Surrogate-model predictions

At the ML-r2SCAN+rVV10 level, hexagonal Be(0001) deposited on Cu3Au-type PaIr3(111) shows an ideal work of separation (W_sep) of 3.99 J/m^2.

At the ML-r2SCAN+rVV10 level, orthorhombic YGe(010) deposited on rhombohedral KErTe2(0001) (remark: this method failed a lab check: work of separation) shows an ideal work of separation (W_sep) of 0.48 J/m^2.

At the ML-r2SCAN+rVV10 level, tetragonal Sr2Nb5O9(001) deposited on trigonal SrZn2As2(10-11) (remark: this method failed a lab check: work of separation) shows an ideal work of separation (W_sep) of 1.14 J/m^2.

At the ML-r2SCAN+rVV10 level, hexagonal perovskite Ba5Ta4O15(0001) deposited on loellingite FeAs2(010) shows an ideal work of separation (W_sep) of 0.36 J/m^2.

At the ML-r2SCAN+rVV10 level, a Cu3Au(111)/C-terminated Ti3AlC(001) (antiperovskite type) stack (remark: this method has passed no lab check, and failed one on pairs that react) shows a separation work of 2.81 J/m^2.

At the ML-r2SCAN+rVV10 level, orthorhombic In4Te3(010) deposited on chalcopyrite CuInTe2(110) shows an ideal work of separation (W_sep) of 0.38 J/m^2.

At the ML-r2SCAN+rVV10 level, rhombohedral LiNbO3(11-20) deposited on rhombohedral InF3(10-14) shows an ideal work of separation (W_sep) of 1.57 J/m^2.

According to ML-r2SCAN+rVV10, rock-salt KI(110) deposited on tetragonal LaOBr(001) has an ideal work of separation (W_sep) of 0.19 J/m^2.